ML-HSE06 + spin-orbit coupling gives an In0.0625Ga0.9375As0.9375P0.0625/Al0.5625Ga0.4375As heterostructure on a (001) GaAs substrate (remark: this method failed a lab check) an electron barrier from the first layer into the second of 0.38 eV.
ML-DFT (r2SCAN) predicts that the interface between CrPt3 and ZnS(001) has an interface energy of 1.33 J/m².
ML-r2SCAN+rVV10 gives La2Te4NS [Amm2] a shear modulus of 25.5 GPa.
ML-DFT (r2SCAN) gives amorphous Si53H41Ir6 at 2.044 g/cm³ (remark: a learned potential made the glass) a static dielectric constant of 11.8.
ML-DFT (r2SCAN) gives the (100) LiTaMo2N4 surface [Pnn2] a surface energy of 2.54 J/m².
ML-r2SCANh gives MgPt2O5 [Cmcm] an electronic permittivity of 5.54.
ML-DFT (r2SCAN) predicts that FeCr2 [I4/mcm] has a shear modulus of 99 GPa.
ML-DFT (r2SCAN) predicts that the point defect V_N^× in In3WN5 [P-1] (N-rich limit) has a formation energy of 1.15 eV.
ML-DFT (LDA) gives Ba2Ag3P4 [Ibam] a shear modulus of 36.6 GPa.
ML-DFT (r2SCAN) predicts that K2Ba2OSe2 [I4/mmm] has an electronic permittivity by r2SCAN of 3.91.
ML-DFT (r2SCAN) gives YHf6Ru4Al [P4/mmm] a predicted band gap of 0.00 eV.
ML-HSE06 + spin-orbit coupling gives CdS0.5Se0.5/MgS0.25Se0.75 on InAs0.75P0.25(001) (remark: this method failed a lab check) a hole barrier from the first layer into the second of 0.55 eV.